Rough figures, taken from calculations and perturbed at random

With approximate HSE06, we obtain for P on the Se site in 2H-WSe2 a transition level above valence band (0/-1) of 0.3 eV.
Calculations on a single C atom replacing O and an extra F atom between lattice sites on neighbouring sites in α-quartz SiO2 with approximate HSE06 (remark: C_O–F_i can rearrange into a lower defect) yield a transition level above valence band (+1/0) of 2.59 eV.
With approximate HSE06, we obtain for the As_Ge-C_Ge complex in diamond-cubic Ge [Fd-3m] an energy of the 0/-1 transition above the valence band top of 0.62 eV.
With approximate HSE06, we obtain for an extra N atom between lattice sites next to the Sn_Ga substitutional defect in hexagonal GaN a thermodynamic +2/+1 level above the valence band of 1.32 eV.
Calculations on a complex of Ba at a Hf site and a W_Hf substitution in monoclinic HfO2 [P21/c] with approximate HSE06 (remark: the host may rearrange around Ba_Hf–W_Hf(+2)) yield a transition level above valence band (+2/+1) of 0.38 eV.
Calculations on the Al_Ge-Ga_Ge pair in rutile GeO2 with approximate HSE06 yield a (-1/-2) level measured from the valence band maximum of 0.56 eV.
With approximate HSE06, we obtain for Zn on Al's site in wurtzite AlN [P63mc] an energy of the 0/-1 transition above the valence band top of 1.68 eV.
Calculations on the Ga_Mg-Ti_Mg pair in rock-salt MgO with approximate HSE06 yield a ε(+2/+1) above the valence band maximum of 4.62 eV.
With approximate HSE06, we obtain for a complex of C replacing an O atom and Y at a Zr site in HfZrO4 [Pc] (an ordered alloy) a thermodynamic charge transition level (-2/-3) from the valence band of 3.6 eV.
With approximate HSE06, we obtain for S on O's site next to Sn on Ga's site in β-Ga2O3 (remark: S_O–Sn_Ga(+5) may not be converged) a E(+5/+3) − E_VBM of 1.06 eV.
With approximate HSE06, we obtain for the nearest-neighbour configuration of one Au atom in place of a host Si atom and In on the Si sublattice in silicon a E(0/-1) − E_VBM of 0.85 eV.
With approximate HSE06, we obtain for interstitial fluorine next to interstitial fluorine in bixbyite In2O3 [Ia-3] (remark: F_i–F_i(+1) can rearrange into a lower defect; F_i–F_i(0) can rearrange into a lower defect; F_i–F_i can rearrange into a lower defect) a location of ε(+1/0) above the valence band edge of 0.07 eV.